Learned estimates of DFT results for known or invented materials (not calculations):

We ran ML-r²SCAN on the (110) face of Al3Ir2Rh [P4/mmm] and found that its surface energy γ is 2.04 J/m^2.
When Cu3GeF8 [C222] is calculated with ML-HSE, the predicted band gap is 0.00 eV.